At the ML-r2SCAN meta-GGA level, V_Bi× in Th5AgZnBi (Fmmm) (Bi-rich) shows a defect formation enthalpy ΔHf of 3.14 eV.
According to ML-r2SCAN meta-GGA, V_Sb× in CuHgSbSe3 (Cc) (Sb-rich) has a defect formation enthalpy ΔHf of 1.63 eV.